Learned estimates of DFT results for materials that may not exist (not first-principles results).

ML-r²SCAN run on Sr2Hf7O16(10-11) surface (P-31m) finished: ionization potential (IP) = 6.61 eV
ML-r²SCAN run on NiZn(NH2)F3(001) surface (P2_1) finished: ionization potential (IP) = 5.29 eV
ML-r²SCAN run on Be2SiC2 (P63mc), (0001) surface finished: ionization potential (IP) = 3.87 eV
ML-r²SCAN run on orthorhombic LaRhO3(100) surface finished: ionization potential (IP) = 4.51 eV
ML-r²SCAN run on C17H18N2O3 (P-1), (10-1) surface finished: ionization potential (IP) = 5.15 eV
ML-r²SCAN run on Sm3NS3(011) surface (Pnma) (remark: 4f levels left out) finished: ionization potential (IP) = 5.45 eV
ML-r²SCAN run on YZr5O12(100) surface (P1) finished: ionization potential (IP) = 6.18 eV
ML-r²SCAN run on Ga3Sc8IrS18 (P21/m), (100) surface finished: ionization potential (IP) = 5.62 eV
ML-r²SCAN run on Ge2AlSb(100) surface (I-42d) finished: ionization potential (IP) = 4.68 eV
ML-r2SCAN+D4 run on PtGeSe (P213), (100) surface finished: ionization potential (IP) = 5.36 eV
ML-r²SCAN run on Cs2RbErH6(111) surface (Fm-3m) (remark: 4f levels left out) finished: ionization potential (IP) = 3.79 eV
ML-r2SCAN+rVV10 run on CdGa4Sb4S (I-4), (310) surface finished: ionization potential (IP) = 4.87 eV
ML-r2SCAN+rVV10 run on SmC4O4(100) surface (I4/mcm) (remark: 4f levels left out) finished: ionization potential (IP) = 5.98 eV
ML-r2SCAN+U+rVV10 run on Ca2CrTiO6(010) surface (P2_1/c) finished: ionization potential (IP) = 5.97 eV
ML-r²SCAN run on Tl2TiO4(11-6) surface (C2/m) finished: ionization potential (IP) = 6.00 eV
ML-r2SCAN+U+rVV10 run on Mn3FeB9IO17(311) surface (F-43c) finished: ionization potential (IP) = 5.64 eV
ML-r²SCAN run on P2S5(100) surface (Fdd2) finished: ionization potential (IP) = 6.49 eV
ML-r²SCAN run on CdTeSe(201) surface (P2_13) finished: ionization potential (IP) = 5.14 eV
ML-r2SCAN+rVV10 run on Cs2UO2Br4 (P21/c), (11-1) surface finished: ionization potential (IP) = 6.47 eV
ML-r²SCAN run on AlGaSnS4(001) surface (P2) finished: ionization potential (IP) = 5.81 eV
ML-r²SCAN run on Cd4Te3Se(101) surface (I-42m) finished: ionization potential (IP) = 5.66 eV
ML-r2SCAN+rVV10 run on RbPa(BO3)2(10-1) surface (C2/c) finished: ionization potential (IP) = 6.14 eV
ML-r²SCAN run on KAlGe3O8 (R-3m), (0001) surface finished: ionization potential (IP) = 4.61 eV
ML-r²SCAN run on Mg26GaSbSe26(110) surface (F-43m) finished: ionization potential (IP) = 5.33 eV